Surrogate-model predictions

Crystal, Functional, Remark, Work of separation [J/m²]
Pm-3m PrMg(110) on Fm-3m KI(110), ML-predicted r2SCAN+rVV10, this method failed a lab check: work of separation, 0.39
Ti2GaC(0001) [P6_3/mmc] on top of ZnSb(100) [Pbca], ML-predicted r2SCAN+rVV10, this method failed a lab check: work of separation, 3.05
Fe(110) [Im-3m] on top of YRh2(100) [Fd-3m], ML-predicted r2SCAN+rVV10, -, 3.57
CuInTe2(110) [I-42d] on top of KHoS2(10-14) [R-3m], ML-predicted r2SCAN+rVV10, -, 0.46